Y2RhGa8 (space group P4/mmm)
functional: ML-r²SCAN
R(550 nm): 64.1 %

NaCuGe2Te4 (space group Fmm2)
functional: ML-r²SCAN+rVV10
R(550 nm): 33.9 %

ordered ScAl0.5In0.5 (space group Pmm2)
functional: ML-r²SCAN
R(550 nm): 52.2 %

LaPt5Al2 (space group Immm)
functional: ML-r²SCAN
R(550 nm): 57.0 %

Sr7Zn3Pt2Au4 (space group P42/nmc)
functional: ML-r²SCAN
R(550 nm): 54.7 %

Cs6Sr2Zn10Ge3As14 (space group P-6m2)
functional: ML-r²SCAN+rVV10
R(550 nm): 33.6 %

Ta3Al (space group Cmcm)
functional: ML-r²SCAN
R(550 nm): 55.1 %

Ag5Ge6B4Ir3Rh2 (space group Amm2)
functional: ML-r²SCAN
R(550 nm): 49.8 %

MnIn3Cu10Ag3Au3 (space group I4/mmm)
functional: ML-r²SCAN
R(550 nm): 63.3 %

Pd4AgAu3 (space group P2/m)
functional: ML-r²SCAN
R(550 nm): 58.8 %

Y6CrTe2 (space group R-3m)
functional: ML-r²SCAN+rVV10
R(550 nm): 43.3 %

GdGa3C3 (space group P63/mmc)
functional: ML-r²SCAN
R(550 nm): 33.7 %

AlGaCuAgAu28 (space group Cmmm)
functional: ML-r²SCAN
R(550 nm): 62.5 %

Zr3Au5 (space group P4/mmm)
functional: ML-r²SCAN
R(550 nm): 49.9 %

Al9GaSnO3 (space group Pm)
functional: ML-r²SCAN+rVV10
R(550 nm): 67.5 %

Ni2TiIn (space group Fm-3m)
functional: ML-r²SCAN
R(550 nm): 50.5 %

Co2SeS2 (space group C2/m)
functional: ML-r²SCAN
R(550 nm): 49.8 %

Rh3CuAl2 (space group Ibam)
functional: ML-r²SCAN
R(550 nm): 54.6 %

SrLi15Sn6P4Rh6 (space group Fm-3m)
functional: ML-r²SCAN
R(550 nm): 42.3 %

CaNi5P2 (space group Immm)
functional: ML-r²SCAN
R(550 nm): 52.1 %

AmBi (space group P4/nmm)
functional: ML-r²SCAN+rVV10
R(550 nm): 43.3 %

Ba4Ge9Au3 (space group P31m)
functional: ML-r²SCAN
R(550 nm): 47.2 %

Sc2NiZn (space group Cmcm)
functional: ML-r²SCAN
R(550 nm): 43.4 %

Hf3Sn3Al (space group Cmcm)
functional: ML-r²SCAN
R(550 nm): 52.0 %

Sc13Ni4Ga3 (space group P42/nmc)
functional: ML-r²SCAN
R(550 nm): 51.3 %

In8NiZr2 (space group C2/m)
functional: ML-r²SCAN
R(550 nm): 61.9 %

TaMnPd8Pt2 (space group P212121)
functional: ML-r²SCAN
R(550 nm): 62.0 %

TeNi4Ga5 (space group P4/mmm)
functional: ML-r²SCAN
R(550 nm): 51.2 %

SrAl2LaPt (space group P4/mmm)
functional: ML-r²SCAN
R(550 nm): 51.9 %

MgPd2Pb2 (space group P-3m1)
functional: ML-r²SCAN
R(550 nm): 58.2 %

PdZr3S6 (space group R-3)
functional: ML-r²SCAN
R(550 nm): 30.0 %

CaLaPt2In4 (space group Amm2)
functional: ML-r²SCAN
R(550 nm): 53.6 %